Surrogate-model predictions

Crystal & Method & Remark & W$_{sep}$ [J/m2] \\
\hline
C2/m Ti8Se3(001) on P63/mmc Cd(10-10) & ML-r2SCAN+rVV10 & - & 1.98 \\
PtGe (001) with a Tm (0001) overlayer & ML-r2SCAN+rVV10 & - & 3.86 \\
BaWO$_{4}$ (101) (scheelite structure) covered by Pd (001) & ML-r2SCAN+rVV10 & this method failed a lab check: a work of adhesion's change between two substrates & 0.72 \\
CdSnAs$_{2}$ (110) with a cubic GeTe (100) overlayer & ML-r2SCAN+rVV10 & - & 0.71 \\
LaInO$_{3}$ (010) (orthorhombic perovskite structure) covered by Cu$_{3}$Au (111) & ML-r2SCAN+rVV10 & this method failed a lab check: a work of adhesion's change between two substrates & 1.89 \\
I4/mmm Ba2ZnN2(001) on Ima2 Sr2In2O5(100) & ML-r2SCAN+rVV10 & - & 2.12 \\
CsCl (110) with a HfTe$_{3}$ (001) overlayer & ML-r2SCAN+rVV10 & this method failed a lab check: work of separation & 0.3 \\
P-3m1 Ni2In3(0001) on P-3m1 MgCl2(0001) & ML-r2SCAN+rVV10 & this method failed a lab check: work of separation & 0.22 \\